# Properties predicted by machine learning for possibly hypothetical materials (not simulated directly)

| Formula | Symmetry | Theory | Result |
|---|---|---|---|
| YPdAg4 | F-43m | ML-r2SCAN | colour CIELAB (L*) 78.8 |
| Ac3Nb4Ge4BiO24 | F222, orthorhombic | ML-r2SCAN | vibrational free energy (100 K) 64.8 meV/atom |